# Machine-learning estimates for possibly hypothetical materials (not calculations)

## kesterite AgCuZnSnSe4, Sn-site N
ML-r2SCAN+rVV10 with HSE06 band edges results
remark: further charges may be stable
(0/−) thermodynamic transition level above the valence band edge: 0.41 eV

## BaBi4Ti4O15 (space group Cm), Ti-site Al
ML-r2SCAN with HSE06 band edges results
remark: further charges may be stable
(0/−) thermodynamic transition level above the valence band edge: 0.61 eV

## CdS (space group P3m1), vacancy on the S sublattice
ML-DD-RSH-CAM results
remark: further charges may be stable
(0/−) thermodynamic transition level above the valence band edge: 3.01 eV

## Cu2PtGeS4 (space group Pmn21), Cu on Ge's site
ML-HSE06 results
remark: further charges may be stable
(0/−) thermodynamic transition level above the valence band edge: 0.22 eV

## Ba3Sb4 (space group Fdd2), vacancy on the Ba sublattice
ML-HSE06 results
remark: further charges may be stable
(0/−) thermodynamic transition level above the valence band edge: 0.25 eV

## C4H6CdN8S2 (space group P21/c), N on Cd's site
ML-r2SCAN with HSE06 band edges results
remark: further charges may be stable
(0/−) thermodynamic transition level above the valence band edge: 2.13 eV

## Na8TiP4 (space group Fd-3m), vacancy on the Na sublattice
ML-HSE06 results
remark: further charges may be stable
(0/−) thermodynamic transition level above the valence band edge: 0.35 eV

## BiGaSe3 (space group Pnma), Se-on-Ga antisite defect
ML-DD-RSH-CAM results
remark: further charges may be stable
(0/−) thermodynamic transition level above the valence band edge: 1.09 eV

## BeCN2 (space group I-4m2), Li on Be's site
ML-r2SCAN with HSE06 band edges results
remark: further charges may be stable
(0/−) thermodynamic transition level above the valence band edge: 0.88 eV

## CaGaO(BO3) (space group Ccc2), N on O's site
ML-HSE06 results
remark: further charges may be stable
(0/−) thermodynamic transition level above the valence band edge: 2.99 eV

## Na2Mg2PdH6 (space group Pnma), Mg vacancy
ML-HSE06 results
remark: further charges may be stable
(0/−) thermodynamic transition level above the valence band edge: 0.73 eV

## CuGaS2 (space group I-42d), vacancy on the Ga sublattice
ML-r2SCAN+rVV10 with HSE06 band edges results
remark: further charges may be stable
(0/−) thermodynamic transition level above the valence band edge: 0.38 eV

## RuMo2Se4 (space group P-1), Se-site Sb
ML-r2SCAN with HSE06 band edges results
remark: further charges may be stable
(0/−) thermodynamic transition level above the valence band edge: 0.25 eV

## Bi4In2O9 (space group P-3c1), In-site Sn
ML-r2SCAN+rVV10 with HSE06 band edges results
remark: further charges may be stable
(0/−) thermodynamic transition level above the valence band edge: 2.51 eV

## Ba2Al2Se5 (space group I-42m), Ba vacancy
ML-HSE06 results
remark: further charges may be stable
(0/−) thermodynamic transition level above the valence band edge: 0.68 eV

## Cd4Be3Si3O12S (space group P-43n), native O interstitial
ML-r2SCAN with HSE06 band edges results
remark: further charges may be stable
(0/−) thermodynamic transition level above the valence band edge: 3.03 eV